Learned estimates of DFT results for materials that may not exist.

amorphous Al75Sr25 oxide
functional: ML-r2SCAN with HSE06's shift
remark: a learned potential made the glass; this method failed a lab check
index of refraction (n) for 633 nm light: 1.668

ordered Ta0.5Nb2.5Co (I4/mmm)
functional: ML-r2SCAN
small-sphere absorption in water over the 400–700 nm range: 10.5 μm²/μm³